Ge1 In1 Te3 (space group P-31m, trigonal), at a temperature of 300 K by ML-r2SCAN -> κ_lat without phonon-isotope scattering 1.65 W/(m·K)
I-42d ZnSnP2(110) on F-43m CdSe(110) by ML-r2SCAN+rVV10 with HSE06 band edges -> valence band offset Ev(ZnSnP2) − Ev(CdSe) 0.64 eV